{"compound": "AgAu6Y4", "space_group": "I-42m", "method": "ML-DFT (r2SCAN)", "energy of formation [eV per atom]": -0.81}
{"compound": "KAsSe₂", "space_group": "Cc", "method": "ML-DFT (r2SCAN)", "energy of formation [eV per atom]": -0.71}